formula, space group, functional, remark, result
"interface of Al0.75Ga0.25As0.6875Sb0.3125 with In0.5Al0.125Ga0.375As, coherently strained to (001)-oriented InP", -, ML-HSE06 + spin-orbit coupling, this method failed a lab check, hole barrier from the first layer into the second 0.1 eV
SrBF4, "Pnma, No. 62", ML-r²SCAN, -, electronic permittivity by r2SCAN 2.1